Estimates for ideal, clean interfaces

| Formula | Functional | Remark | Work of interfacial separation [J m⁻²] |
|---|---|---|---|
| tetragonal FeF2(001) covered by orthorhombic Nb3B4(001) | surrogate r2SCAN+rVV10 | this method failed a lab check: work of separation | 2.48 |